Rough figures, taken from calculations and perturbed at random

| compound | space group | system | functional | transition level below conduction band (-1/-2) [eV] |
|---|---|---|---|---|
| zinc-blende AlAs | F-43m | O on As's site next to a vacancy of Al | approximate HSE06 | 1.17 |